Properties predicted by machine learning for real and hypothetical materials (not first-principles results):

When the orthorhombic ZrSi2(010)/cubic ZnSe(110) interface is calculated with ML-r2SCAN+rVV10 with HSE06 band edges (remark: this method failed a lab check), the n-SBH is 0.76 eV.
We ran ML-r2SCAN+rVV10 with HSE06 band edges on the rhombohedral Ti8C5(0001)/monoclinic MgV2O6(001) interface (remark: this method failed a lab check) and found that its n-SBH is 0.46 eV.
When P63/mmc Ti2AlC(0001) on P-3m1 MgBe2N2(10-11) is calculated with ML-r2SCAN+rVV10 with HSE06 band edges (remark: this method failed a lab check), the n-SBH is 2.68 eV.
We ran ML-r2SCAN+rVV10 with HSE06 band edges on the hexagonal AuSn(10-10)/cubic RbH(100) interface (remark: this method failed a lab check) and found that its n-SBH is 1.67 eV.
When the hexagonal TaSi2(0001)/monoclinic Lu2Si2O7(110) interface is calculated with ML-r2SCAN+rVV10 with HSE06 band edges (remark: this method failed a lab check), the n-SBH is 1.90 eV.
When the tetragonal CoSn2(110)/SnSe(100) (Pnma) interface is calculated with ML-r2SCAN+rVV10 with HSE06 band edges (remark: this method failed a lab check), the n-SBH is 0.42 eV.
We ran ML-r2SCAN+rVV10 with HSE06 band edges on the cubic PdAs2(100)/monoclinic SrGa4O7(001) interface (remark: this method failed a lab check) and found that its n-SBH is 1.36 eV.
We ran ML-r2SCAN+rVV10 with HSE06 band edges on the cubic NiAl(111)/CrSnS3(0001) (R-3) interface (remark: this method failed a lab check) and found that its n-SBH is 0.38 eV.
When the cubic Pt(100)/orthorhombic MoO3(100) interface is calculated with ML-r2SCAN+rVV10 with HSE06 band edges (remark: this method failed a lab check), the n-SBH is 0.25 eV.
We ran ML-r2SCAN+rVV10 with HSE06 band edges on the tetragonal NbGa3(001)/cubic Cu3TaSe4(100) interface (remark: this method failed a lab check) and found that its n-SBH is 0.86 eV.
We ran ML-r2SCAN+rVV10 with HSE06 band edges on Pnnm PtGe2(101) on I-42d AgAlSe2(101) (remark: this method failed a lab check) and found that its n-SBH is 1.08 eV.
When the hexagonal Hf2S(10-10)/cubic InP(110) interface is calculated with ML-r2SCAN+rVV10 with HSE06 band edges (remark: this method failed a lab check), the n-SBH is 0.27 eV.
When the cubic HfIr3(110)/orthorhombic Sr3GeO(100) interface is calculated with ML-r2SCAN+rVV10 with HSE06 band edges (remark: this method failed a lab check), the n-SBH is 0.60 eV.
When the hexagonal V2AlC(0001)/SiO2(101) (I-42d) interface is calculated with ML-r2SCAN+rVV10 with HSE06 band edges (remark: this method failed a lab check), the n-SBH is 2.60 eV.
We ran ML-r2SCAN+rVV10 with HSE06 band edges on P6/mmm LaZn5(10-10) on C2/c Bi2Se3O10(110) (remark: this method failed a lab check) and found that its n-SBH is 0.91 eV.
We ran ML-r2SCAN+rVV10 with HSE06 band edges on the rhombohedral PtCoO2(0001)/cubic TlBr(110) interface, fit 3 (remark: this method failed a lab check) and found that its n-SBH is 0.26 eV.
When P6/mmm LaGa2(0001) on Fm-3m SrO(100) is calculated with ML-r2SCAN+rVV10 with HSE06 band edges (remark: this method failed a lab check), the n-SBH is 1.08 eV.
We ran ML-r2SCAN+rVV10 with HSE06 band edges on the hexagonal Hf(0001)/tetragonal Ca4P2O(101) interface (remark: this method failed a lab check) and found that its n-SBH is 0.11 eV.
We ran ML-r2SCAN+rVV10 with HSE06 band edges on the hexagonal TaS2(0001)/cubic HfO2(111) interface (remark: this method failed a lab check) and found that its n-SBH is 3.89 eV.
We ran ML-r2SCAN+rVV10 with HSE06 band edges on the tetragonal Hf3Ge2(110)/orthorhombic BiTaO4(010) interface (remark: this method failed a lab check) and found that its n-SBH is 0.86 eV.
We ran ML-r2SCAN+rVV10 with HSE06 band edges on the cubic SrMg(100)/tetragonal Ba3SiO5(001) interface, fit 3 (remark: this method failed a lab check) and found that its n-SBH is 1.94 eV.
We ran ML-r2SCAN+rVV10 with HSE06 band edges on the tetragonal WSi2(001)/cubic GaSb(100) interface (remark: this method failed a lab check) and found that its n-SBH is 0.58 eV.
We ran ML-r2SCAN+rVV10 with HSE06 band edges on the trigonal PtSe2(0001)/cubic LiCl(100) interface (remark: this method failed a lab check) and found that its n-SBH is 4.61 eV.
When the tetragonal CoPt(001)/tetragonal PbTiO3(100) interface is calculated with ML-r2SCAN+rVV10 with HSE06 band edges (remark: this method failed a lab check), the n-SBH is 0.51 eV.
We ran ML-r2SCAN+rVV10 with HSE06 band edges on P42/n Zr3Ge(100) on P63/mmc CuAlO2(10-10) (remark: this method failed a lab check) and found that its n-SBH is 1.23 eV.
We ran ML-r2SCAN+rVV10 with HSE06 band edges on the orthorhombic TaB(010)/orthorhombic CdP2(010) interface (remark: this method failed a lab check) and found that its n-SBH is 1.20 eV.
We ran ML-r2SCAN+rVV10 with HSE06 band edges on the cubic PdAs2(100)/orthorhombic PbO(100) interface (remark: this method failed a lab check) and found that its n-SBH is 1.84 eV.
We ran ML-r2SCAN+rVV10 with HSE06 band edges on the hexagonal Mg(0001)/hexagonal AlN(10-10) interface (remark: this method failed a lab check) and found that its n-SBH is 2.67 eV.
We ran ML-r2SCAN+rVV10 with HSE06 band edges on the cubic Na(110)/rhombohedral Th3N4(0001) interface (remark: this method failed a lab check) and found that its n-SBH is 0.28 eV.
When Pnma TiSi(001) on P-3m1 MgBe2N2(0001) is calculated with ML-r2SCAN+rVV10 with HSE06 band edges (remark: this method failed a lab check), the n-SBH is 3.28 eV.
When I4/mmm WSi2(101) on Pnma Sb2Se3(100) is calculated with ML-r2SCAN+rVV10 with HSE06 band edges (remark: this method failed a lab check), the n-SBH is 0.49 eV.
When the cubic YRh2(100)/Cu3VTe4(100) (P-43m) interface is calculated with ML-r2SCAN+rVV10 with HSE06 band edges (remark: this method failed a lab check), the n-SBH is 0.47 eV.